Predictions of a model fitted to DFT for materials that may not exist

## KIn(SeO3)2 (space group Pnma)
ML-r2SCAN results
effective mass (holes): 3.8 m0

## ZnMn2Ge4 (space group Pnma)
ML-r2SCAN+U results
formation energy: 0.00 eV/atom

## Mn3Rh(11-24) surface (space group P6_3/mmc)
ML-r2SCAN results
specific surface energy: 1.82 J m-2

## PdSn(01-12) surface (space group R-3m)
ML-r2SCAN+rVV10 results
work function: 4.51 eV

## Ag(001) on NaTaO3(120) (orthorhombic perovskite structure)
ML-r2SCAN+rVV10 with HSE06 band edges results
electron injection barrier: 0.04 eV

## P3Br6F(100) surface (space group Cmce)
ML-r2SCAN+rVV10 results
specific surface energy: 0.11 J m-2

## Ca3Y/a-HfO2, with 7 O/nm² at the interface
ML-r2SCAN results
remark: a learned potential made the glass
unrelaxed Wad: 3.24 J m-2

## AuGa2 on diamond(001)
ML-r2SCAN with HSE06 band edges results
remark: this method failed a lab check
electron injection barrier: 4.64 eV

## Gd2Al2Ti3O12 (space group Aea2)
ML-r2SCAN results
estimated VBM–CBM gap: 3.25 eV

## Rb9Al4As7 (space group P-1), temperature: 300
ML-r2SCAN results
isotope-pure κph at T = 300 K, averaged over directions (BTE, r2SCAN): 0.39 W m-1 K-1

## Zn4HgS5(11-23) surface (space group R3m)
ML-r2SCAN+rVV10 results
specific surface energy: 0.69 J m-2

## Ba3NiO4 (space group R3c), H interstitial (H_i)
ML-HSE06 results
remark: further charges may be stable
acceptor ionization energy (0/1−): 2.48 eV